Estimated by a model fitted to DFT

Crystal & Theory & Remark & Work of separation [J/m²] \\
\hline
Pmc21 ScAlN2(100) [wurtzite (11-20)] on Pna21 ZnCl2(110) & surrogate r2SCAN+rVV10 & - & 1.27 \\
orthorhombic ZrPtGe(001)/cubic AuZn(111) interface & surrogate r2SCAN+rVV10 & - & 2.62 \\
orthorhombic Bi$_{2}$S$_{3}$(100)/rhombohedral CsICl$_{2}$(01$\bar{1}$2) interface & surrogate r2SCAN+rVV10 & - & 0.21 \\
P6/mmm AlB2(0001) on P-6m2 TaN(10-11) & surrogate r2SCAN+rVV10 & - & 4.49 \\
cubic Mo$_{3}$Si(100)/monoclinic Cu$_{6}$Sn$_{5}$(001) interface & surrogate r2SCAN+rVV10 & - & 3.19 \\
tetragonal IrO$_{2}$(110)/TiSi$_{2}$(010) [Fddd] interface & surrogate r2SCAN+rVV10 & - & 3.59 \\
orthorhombic CoB(001)/monoclinic GdNbO$_{4}$(110) interface & surrogate r2SCAN+rVV10 & this method failed a lab check: work of separation & 1.27 \\
CuAu(101) on top of TiSi-terminated Ti$_{5}$Si$_{3}$(10$\bar{1}$1) & surrogate r2SCAN+rVV10 & this method has passed no lab check, and failed one on pairs that react & 3.16 \\
monoclinic TaAs$_{2}$(10$\bar{1}$)/orthorhombic TaNi$_{3}$(100) interface & surrogate r2SCAN+rVV10 & - & 2.77 \\
CuZn(110) on top of rutile-structured GeO$_{2}$(110) & surrogate r2SCAN+rVV10 & this method failed a lab check: a work of adhesion's change between two substrates & 1.11 \\
P-3m1 PtTe2(0001) on Pm-3n Mo3Ga(100) & surrogate r2SCAN+rVV10 & - & 2.41 \\
cubic MgAu(111)/cubic GaAs(110) interface & surrogate r2SCAN+rVV10 & this method failed a lab check: work of separation & 1.12 \\
Pnma NiGe(011) on P63/mmc Sr(10-11) & surrogate r2SCAN+rVV10 & - & 2.19 \\
tetragonal Ni$_{3}$P(110)/rhombohedral NiS(11$\bar{2}$0) interface & surrogate r2SCAN+rVV10 & - & 1.79 \\
cubic TiC(100)/rhombohedral Ag$_{3}$AsS$_{3}$(11$\bar{2}$0) interface & surrogate r2SCAN+rVV10 & this method failed a lab check: work of separation & 1.02 \\
hexagonal YSi$_{2}$(11$\bar{2}$0)/cubic Ag(110) interface & surrogate r2SCAN+rVV10 & - & 1.64 \\
cubic VTc(111)/monoclinic Pt$_{6}$Si$_{5}$(001) interface & surrogate r2SCAN+rVV10 & - & 4.49 \\
hexagonal Mg(0001)/rhombohedral Ba$_{3}$P$_{2}$O$_{8}$(01$\bar{1}$5) interface & surrogate r2SCAN+rVV10 & this method failed a lab check: work of separation & 0.72 \\
cubic NdZn(110)/cubic ZrIr$_{3}$(100) interface & surrogate r2SCAN+rVV10 & - & 4.14 \\
orthorhombic AuSn$_{4}$(010)/orthorhombic BaH$_{2}$(001) interface & surrogate r2SCAN+rVV10 & this method failed a lab check: work of separation & 0.85 \\
tetragonal Hf$_{3}$Si$_{2}$(110)/tetragonal MnPt(101) interface & surrogate r2SCAN+rVV10 & - & 3.78 \\
hexagonal Zr(10$\bar{1}$1)/hexagonal TiB$_{2}$(10$\bar{1}$2) interface & surrogate r2SCAN+rVV10 & - & 5.48 \\
I4/mmm In(001) on Fm-3m PrN(100) & surrogate r2SCAN+rVV10 & this method failed a lab check: work of separation & 0.84 \\
Tl(0001) on top of LaInO$_{3}$(010) & surrogate r2SCAN+rVV10 & this method failed a lab check: a work of adhesion's change between two substrates & 1.7 \\